Surrogate-model predictions for real and hypothetical materials (not first-principles results):

Ir2Si/InAlAs2(110) interface by ML-r²SCAN => interface energy 0.89 J/m²
sodalite-type Ca4Al6O13(100) covered by cubic BaMoO3(110), lattice match 2 by ML-r2SCAN+rVV10 (remark: this method failed a lab check) => work of separation 1.26 J/m²
orthorhombic rubidium magnesium chloride [Pnma] by ML-r2SCAN and r2SCAN+rVV10 => static permittivity 6.6
cubic KSiTe [Fm-3], neutral Te vacancy (V_Te), Te-rich by ML-HSE => defect formation energy 2.08 eV